Rough figures, taken from calculations and perturbed at random.

At the approximate r2SCAN (VASP, relaxed) level, the ΔE_seg (bulk reference) for Se in a void of the film (site 2, with 3 Ti and 7 Si as neighbours) at a contact of amorphous Ti0.50Si0.50 on Si, wide sample 2 is -2.26 eV.
Using approximate HSE06 + SOC, we find that the ΔE_seg (bulk reference) for P for Si in the film (site 1, with 3 Ti and 3 Si as neighbours) at a contact of amorphous Ti0.50(Si,Ge)0.50 on Si0.5Ge0.5, sample 14 is -1.30 eV.
With the approximate r2SCAN (VASP, relaxed) functional, the ΔE_seg (bulk reference) for substitutional S on Si site 2 (2 Ti and 3 Si neighbors) in layer 1 of the a-Ti0.50Si0.50/Si interface (sample 6) works out to -1.8 eV.
[approximate r2SCAN (VASP, unrelaxed)] The ΔE_seg (bulk reference) for a-Ti0.50Ge0.50/Ge (contact sample 1, dopant: As_Ge, plane 2, site 2, NN: 4 Ge) is -0.44 eV.
The ΔE_seg (bulk reference) for the P dopant occupying Si site 1 in layer 2 of an amorphous Ti0.50(Si,Ge)0.50 contact to Si0.5Ge0.5 (3 Ge and 1 Si nearest neighbors, sample 4), according to approximate r2SCAN (VASP, relaxed), is about -0.2 eV.
With the approximate HSE06 + SOC functional, the ΔE_seg (bulk reference) for a-Pt0.50Si0.50/Si (contact sample 2, dopant: P_Si, plane 2, site 4, NN: 4 Si) works out to -1.1 eV.
For a-Ti0.50Si0.50/Si (contact sample 11, dopant: Ga_Si, plane 3, site 1, NN: 4 Si), approximate r2SCAN (VASP, relaxed) gives the ΔE_seg (bulk reference) as -0.73 eV.
For substitutional P on Si site 4 (1 Ti and 4 Si neighbors) in layer 2 of the a-Ti0.33Si0.67/Si interface (sample 2), approximate r2SCAN (VASP, relaxed, cells: 2) gives the ΔE_seg (bulk reference) as -0.50 eV.
Checked the approximate HSE06 (VASP, unrelaxed) ΔE_seg (bulk reference) for Al for Si in plane 5 (site 3, with 4 Si as neighbours) at a contact of amorphous Ti0.50Si0.50 on Si, wide sample 3 and got about -0.79 eV.
Entry for a-Hf0.50Si0.50/Si (contact sample 2, dopant: P_Si, plane 5, site 1, NN: 4 Si): approximate r2SCAN (VASP, unrelaxed, k points: 2, spin orbit: False) ΔE_seg (bulk reference) = about -0.35 eV.
Here the ΔE_seg (bulk reference) for S for Ge in the film (site 7, with 4 Ti and 1 Ge as neighbours) at a contact of amorphous Ti0.50Ge0.50 on Ge, sample 2 is given by approximate r2SCAN (VASP, relaxed) as -3.40 eV.
Note on a-Ti0.50Si0.50/Si (contact sample 7, dopant: Ga_Si, plane 4, site 4, NN: 4 Si): ΔE_seg (bulk reference) with approximate r2SCAN (VASP, relaxed) is about -0.58 eV.
If approximate HSE06 (Ansatz, unrelaxed) is used for substitutional Sb on Ge site 3 of plane 4, with 1 Ge and 3 Si nearest neighbors, in sample 4 of an amorphous Ti0.50(Si,Ge)0.50 contact to Si0.5Ge0.5, the resulting ΔE_seg (bulk reference) is about -0.48 eV.
The approximate r2SCAN (Ansatz, on VASP's structure) data give the ΔE_seg (bulk reference) for an amorphous Ti0.62Si0.38 contact on Si (sample 1) with As in place of the Si atom at site 8 in the film (adjacent to 6 Ti and 2 Si) as about -0.74 eV.
[approximate HSE06 + SOC] The ΔE_seg (bulk reference) for an amorphous Ni0.50Si0.50 contact on Si (sample 3) with B in place of the Si atom at site 1 in the film (adjacent to 1 Ni and 3 Si) is -0.3 eV.
In the approximate r2SCAN (VASP, relaxed) description of Se for Ge in the film (site 35, with 6 Ti and 2 Ge as neighbours) at a contact of amorphous Ti0.50(Si,Ge)0.50 on Si0.5Ge0.5, wide sample 10, the ΔE_seg (bulk reference) is -2.8 eV.
For tin incorporated interstitially in an amorphous Ti0.33Si0.67 film contacting Si (site 2 of sample 3, with 2 titanium and 6 silicon neighbors), approximate HSE06 + SOC gives the ΔE_seg (bulk reference) as about 0.7 eV.
Note that the approximate r2SCAN (VASP, relaxed, force limit: 0.01, spin orbit: False) ΔE_seg (bulk reference) for a-Mo0.33Si0.67/Si (contact sample 3, dopant: Sn_Si, plane 3, site 1, NN: 4 Si) is 0.09 eV.
